Learned estimates of DFT results

With ML-r2SCAN+rVV10 with HSE06 band edges, we obtain for the SrP(10-10)/hexagonal MoTe2(0001) heterojunction a hole barrier from SrP into MoTe2 of 0.56 eV. With ML-r2SCAN+rVV10 with HSE06 band edges, we obtain for the SrF2(111)/SiSe2(110) heterojunction a hole barrier from SrF2 into SiSe2 of -3.10 eV. With ML-r2SCAN+rVV10 with HSE06 band edges, we obtain for F-43m ZnS(110) on I-42d CuBSe2(101) a hole barrier from ZnS into CuBSe2 of -1.44 eV. Calculations on the MgTe2(110)/Ge2ON2(110) heterojunction with ML-r2SCAN+rVV10 with HSE06 band edges yield a hole barrier from MgTe2 into Ge2ON2 of 2.37 eV. With ML-r2SCAN+rVV10 with HSE06 band edges, we obtain for Pnma GdGaO3(110) on Fd-3m Ge(110) (remark: 4f levels left out) a hole barrier from GdGaO3 into Ge of -4.01 eV. Calculations on the BaF2(111)/GeSe(100) heterojunction with ML-r2SCAN+rVV10 with HSE06 band edges yield a hole barrier from BaF2 into GeSe of -4.45 eV. Calculations on the AlAs(110)/BiOI(001) heterojunction, lattice match 2 with ML-r2SCAN+rVV10 with HSE06 band edges yield a hole barrier from AlAs into BiOI of 1.32 eV. Calculations on the LuPO4(100)/MgAl2Se4(0001) heterojunction with ML-r2SCAN+rVV10 with HSE06 band edges yield a hole barrier from LuPO4 into MgAl2Se4 of -3.46 eV.